# Approximate values from a learned model for real and hypothetical materials (not first-principles results)

Calculations on Nd2Zr4MoO14 (P312) with ML-r2SCAN meta-GGA yield an E(VB) − E(VB−1) of 0.053 eV. With ML-r2SCAN+rVV10, we obtain for Li3LuBr6 (R-3) an E(VB) − E(VB−1) of 0.003 eV. With ML-r2SCAN+rVV10, we obtain for C₁₆H₁₅ClI₂O₂S (P-1, #2) an E(VB) − E(VB−1) of 0.044 eV. Calculations on Rb₂PbTh₂Te₆ (C2/m, #12) with ML-r2SCAN+rVV10 yield an E(VB) − E(VB−1) of 0.055 eV. Calculations on C2H8Cl4O3 (P21/c) with ML-r2SCAN+rVV10 yield an E(VB) − E(VB−1) of 0.001 eV. Calculations on Sb₃O₄ (Pbam, #55) with ML-r2SCAN meta-GGA yield an E(VB) − E(VB−1) of 0.009 eV. With ML-r2SCAN meta-GGA, we obtain for Ti₂IrRhAs₂ (Pm, #6) an E(VB) − E(VB−1) of 0.000 eV. Calculations on Ra2P6O17 (P21) with ML-r2SCAN meta-GGA yield an E(VB) − E(VB−1) of 0.001 eV. With ML-r2SCAN meta-GGA, we obtain for Li₂AlF₅ (Cmcm, #63) an E(VB) − E(VB−1) of 0.005 eV. Calculations on Ra₂InGaO₅ (P2₁, #4) with ML-r2SCAN meta-GGA yield an E(VB) − E(VB−1) of 0.004 eV. Calculations on Cs₁₆CuTe₂Pd₇S₁₄ (P-1, #2) with ML-r2SCAN+rVV10 yield an E(VB) − E(VB−1) of 0.070 eV. With ML-r2SCAN meta-GGA, we obtain for Li2ThScF9 (P21) an E(VB) − E(VB−1) of 0.001 eV. Calculations on Si₄H₃CuI₂Zn₂ (P2₁/c, #14) with ML-r2SCAN+rVV10 yield an E(VB) − E(VB−1) of 0.015 eV. With ML-r2SCAN meta-GGA, we obtain for Li₄SrGe₃O₉ (C2, #5) an E(VB) − E(VB−1) of 0.031 eV. Calculations on Cs₃NaRe₂O₉ (P6₃/mmc, #194) with ML-r2SCAN meta-GGA yield an E(VB) − E(VB−1) of 0.000 eV. With ML-r2SCAN meta-GGA, we obtain for Ag2MnPdF6 (C2/m) an E(VB) − E(VB−1) of 0.237 eV. Calculations on LaYMo₂N₆ (Pbcn, #60) with ML-r2SCAN meta-GGA yield an E(VB) − E(VB−1) of 0.033 eV. With ML-r2SCAN meta-GGA, we obtain for Mg₄ZrN₄ (P-1, #2) an E(VB) − E(VB−1) of 0.094 eV. Calculations on Sr24V8As3P21O8 (P212121) with ML-r2SCAN+rVV10 yield an E(VB) − E(VB−1) of 0.002 eV. With ML-r2SCAN+rVV10, we obtain for Cs₃BiO (Cm, #8) an E(VB) − E(VB−1) of 0.078 eV. Calculations on C₁₆H₂₀FNO₂ (P1, #1) with ML-r2SCAN+rVV10 yield an E(VB) − E(VB−1) of 0.137 eV. With ML-r2SCAN+rVV10, we obtain for La₂NI₂F (Ibam, #72) an E(VB) − E(VB−1) of 0.019 eV. With ML-r2SCAN+rVV10, we obtain for TlP₃NSe₂Cl₅ (P-1, #2) an E(VB) − E(VB−1) of 0.015 eV. With ML-r2SCAN+rVV10, we obtain for ordered Rb₀.₅Na₀.₅GaCl₄ (R-3, #148) an E(VB) − E(VB−1) of 0.000 eV.